Machine-learning estimates, not calculations

Formula; Symmetry; System; Functional; Result
Hf0.5Zr0.5O2 in hafnia's polar orthorhombic form, with Hf and Zr in alternate (001) planes; -; complex of a Ba_Hf substitution and a vacant Zr site; surrogate HSE06; neutral-state association energy 2.29 eV
C; Fd-3m; extra, interstitial C atom beside an O atom occupying a C site; surrogate HSE06; binding energy (positive if they attract) (O_C(-1) + C_i(0) → O_C–C_i(-1)) 5.74 eV
zircon (ZrSiO4); -; In_Si substitutional defect with a single Be atom replacing Si as its nearest neighbour; ML-HSE06; binding energy for all-neutral constituents 1.18 eV
zinc-blende GaAs; -; P on Ga's site next to a vacancy of Ga; estimated HSE06; energy released by the reaction P_Ga(+2) + v_Ga(-2) → P_Ga–v_Ga(0) 1.41 eV
alpha-Al2O3; -; chlorine at an oxygen site beside arsenic in place of one aluminum atom; surrogate HSE06; energy gain upon As_Al(-2) + Cl_O(+1) → As_Al–Cl_O(-1) 1.84 eV
tungstenite (WS2); P63/mmc; C at a site normally held by S and substitutional Se on the S site on neighbouring sites; estimated HSE06; energy gain upon C_S(-1) + Se_S(0) → C_S–Se_S(-1) 0.03 eV
monoclinic ZrO2; -; nearest-neighbor pair of an extra, interstitial fluorine atom and substitutional beryllium on the zirconium sublattice; surrogate HSE06; binding energy with the Fermi level at the conduction band's bottom 0.07 eV
Ge-I; -; substitutional Au on the Ge site and O at an interstitial site on neighbouring sites; estimated HSE06; pair binding energy at total charge 0 0.45 eV
quartz-type GeO2; -; interstitial C atom in the first coordination shell of Ti occupying one Ge site; ML-predicted HSE06; charge-neutral pair binding energy 0.65 eV
wurtzite GaN; -; O at a N site paired with interstitial Ga; surrogate HSE06; binding energy (positive if they attract) (O_N(+1) + Ga_i(+3) → O_N–Ga_i(+4)) -1.9 eV
InGaZnO4; P2/m; nearest-neighbour configuration of Ca at a site normally held by Zn and the Y-on-In substitution, an ordered alloy; ML-predicted HSE06; association energy for Ca_Zn(0) + Y_In(0) → Ca_Zn–Y_In(0) 0.03 eV
bulk hexagonal BN; -; B on N's site next to interstitial Cl; ML-HSE06; binding energy for E_F pinned at mid-gap 2.97 eV
In0.5Ga0.5As, with In and Ga in alternate (001) planes (the real alloy is mostly random); -; first-neighbour pair formed by the Li_Ga substitutional defect and a single Nb atom replacing In; ML-estimated HSE06; binding energy (Fermi level at the conduction band's bottom) 0.5 eV
sphalerite ZnTe; -; Ga on the Zn site next to a F_i interstitial; ML-estimated HSE06; neutral-state association energy 2.57 eV
hexagonal La2O3; P-3m1; Hf atom occupying a La site next to a K atom at an interstitial site; estimated HSE06; binding energy associated with Hf_La(-1) + K_i(+1) → Hf_La–K_i(0) 0.52 eV
bromellite (BeO); -; B on Be's site next to Ta on Be's site; ML-estimated HSE06; neutral-state association energy 2.94 eV
zinc-blende ZnS; -; 1NN complex of Re on the Zn sublattice with C at an interstitial site; ML-estimated HSE06; binding energy of the -1 complex 1.89 eV
zinc-blende InP; -; Ti at a site normally held by In as a nearest neighbour of interstitial Cu; ML-estimated HSE06; complex binding energy with E_F at the conduction band's bottom 0.16 eV
CaF2; Fm-3m; nearest-neighbour pair of an extra Mn atom between lattice sites and the Li-on-Ca substitution; ML-estimated HSE06; binding energy for Li_Ca(-1) + Mn_i(+3) → Li_Ca–Mn_i(+2) 2.45 eV
α-quartz SiO2; P3221; Zn_Si substitution beside As at a Si site; estimated HSE06; reaction energy gain for As_Si(+1) + Zn_Si(0) → As_Si–Zn_Si(+1) 0.67 eV
4H-SiC; -; Be on the Si sublattice and a single Sc atom replacing C on neighbouring sites; ML-HSE06; energy released by the reaction Be_Si(-1) + Sc_C(+1) → Be_Si–Sc_C(0) 3.21 eV
rhombohedral LaAlO3; R-3c; Ga occupying one O site in the first coordination shell of H at an interstitial site; ML-HSE06; charge-neutral pair binding energy 3.18 eV
wurtzite AlN; P63mc; extra N atom between lattice sites paired with a single Sb atom replacing Al at nearest-neighbour distance; estimated HSE06; binding energy in the neutral charge state 2.29 eV
tetragonal rutile SnO2; -; In on Sn's site next to Se on O's site; ML-estimated HSE06; fixed-charge binding energy for In_Sn(-1) + Se_O(+2) → In_Sn–Se_O(+1) 1.26 eV